Estimates, from a fitted model

# ML-estimated thermionic work function [eV]; ML-estimated atomic volume Ω [Å³]; ML-estimated Debye temperature θ_D [K]; ML-estimated bulk modulus [GPa]; ML-estimated enthalpy of formation [eV per atom]
YNiBrO2 is 4.95 16.29 285 57 -2.4
BaAs2Se4 is 4.75 28.6 174 22.6 -0.77
Ba0.38Sr0.62S is 3.56 29.4 282 50.1 -2.4
RbEu(FeP)4 is 2.20 17.79 343 62 -0.72
MgAg2GeS4 (space group I-42m) is 5.59 22.1 247 59 -0.65
Na0.97H0.03Mn2O4 is 4.96 11.19 425 95 -2.0
NiK is 2.07 33.1 160 15.6 0.16
cubic YNi6 (space group Pm-3m) is 4.41 13.23 404 154 -0.29
PrZn0.2B5.67 is 2.93 10.24 692 170 -0.49
GdTe2 is 4.66 29.3 203 60 -1.3
Rb4HoTe2SI13 is 4.74 43.1 107 12.2 -0.9
Cs0.98K0.02 is 1.97 110.8 40.3 2.02 -0.09
KGa is 1.92 34.2 194 17.1 -0.18
BaFe1.9Co0.1As2 is 3.18 20.4 297 69 -0.62
CaSb2N4 is 4.56 15.61 345 73 -0.06
Nb3S4 is 4.69 18.96 349 102 -1.2
Sr2As is 2.47 32.4 232 39.0 -1.0
Te0.99O0.01Ba is 3.69 41.9 168 32.9 -2.0
Tb0.08La0.92C0.91 is 2.53 21.3 267 71 -0.42
NiPb2 is 4.09 21.4 166 71 -0.02
CH5N2GeCl3 is 5.18 14.71 222 11.1 -0.50
Ta2GeTe4 is 4.47 26.3 182 50 -0.49
Zn0.9O1.1C2 is 5.07 12.94 382 54 -0.55
Re0.95Co0.05 is 5.17 14.51 405 371 -0.05